A fitted model's guesses for possibly hypothetical materials (not calculations)

At the ML-r²SCAN+rVV10 shifted to the HSE06 gap level, Rb2NaBiBr6 (No. 14) shows a birefringence in the long-wavelength limit of 0.0066. According to ML-r²SCAN+U+rVV10 shifted to the HSE06 gap, LiTlFe2I8 (P21) has a birefringence in the long-wavelength limit of 0.038. At the ML-r²SCAN shifted to the HSE06 gap level, Ca2OSe (No. 36) shows a birefringence in the long-wavelength limit of 0.063. At the ML-r²SCAN shifted to the HSE06 gap level, CdBeSn2P4 (No. 82) shows a birefringence in the long-wavelength limit of 0.036. At the ML-r²SCAN shifted to the HSE06 gap level, KZn2(BO3)F2 (P-1) shows a birefringence in the long-wavelength limit of 0.042. According to ML-r²SCAN shifted to the HSE06 gap, CaNiF6 (C2/m) has a birefringence in the long-wavelength limit of 0.040. According to ML-r²SCAN+U shifted to the HSE06 gap, GeInPaO6 (P312) has a birefringence in the long-wavelength limit of 0.042. At the ML-r²SCAN shifted to the HSE06 gap level, Zr4In4CuAg3O12 (No. 63) shows a birefringence in the long-wavelength limit of 0.123. According to ML-r²SCAN shifted to the HSE06 gap, AgCr2PaO8 (No. 119) has a birefringence in the long-wavelength limit of 0.132. According to ML-r²SCAN shifted to the HSE06 gap, NdNiW2O8 (No. 13) has a birefringence in the long-wavelength limit of 0.194. According to ML-r²SCAN+U shifted to the HSE06 gap, Ca4CrMn2O9 (No. 1) has a birefringence in the long-wavelength limit of 0.130. At the ML-r²SCAN+rVV10 shifted to the HSE06 gap level, CdSn2Cl6 (No. 12) shows a birefringence in the long-wavelength limit of 0.093. According to ML-r²SCAN shifted to the HSE06 gap, K3Li(SiO3)2 (No. 12) has a birefringence in the long-wavelength limit of 0.0126. According to ML-r²SCAN shifted to the HSE06 gap, InGa2BO6 (C2/c) has a birefringence in the long-wavelength limit of 0.052. According to ML-r²SCAN shifted to the HSE06 gap, K8Nd3Sn2H9C9O24 (No. 160) has a birefringence in the long-wavelength limit of 0.0165. At the ML-r²SCAN+rVV10 shifted to the HSE06 gap level, Rb2YNpSe4 (No. 10) shows a birefringence in the long-wavelength limit of 0.253. At the ML-r²SCAN shifted to the HSE06 gap with spin–orbit coupling level, lithium iodide (LiI) (No. 194) shows a birefringence in the long-wavelength limit of 0.0049. According to ML-r²SCAN+U+rVV10 shifted to the HSE06 gap, TlKCoF4 (No. 11) has a birefringence in the long-wavelength limit of 0.034. According to ML-r²SCAN+U shifted to the HSE06 gap, K6CrGa3Br18F2 (P2/m) has a birefringence in the long-wavelength limit of 0.159. According to ML-r²SCAN+U shifted to the HSE06 gap, Tl2VF6 (No. 164) has a birefringence in the long-wavelength limit of 0.0267. According to ML-r²SCAN+rVV10 shifted to the HSE06 gap, N12H36I4O6S6Hg (No. 148) has a birefringence in the long-wavelength limit of 0.062. At the ML-r²SCAN+rVV10 shifted to the HSE06 gap level, C13H9Li2N3O4 (No. 7) shows a birefringence in the long-wavelength limit of 0.35. According to ML-r²SCAN shifted to the HSE06 gap, PrSc(BO3)2 (No. 5) has a birefringence in the long-wavelength limit of 0.072. According to ML-r²SCAN+rVV10 shifted to the HSE06 gap, Rb3TlAu6Se5 (No. 1) has a birefringence in the long-wavelength limit of 0.236.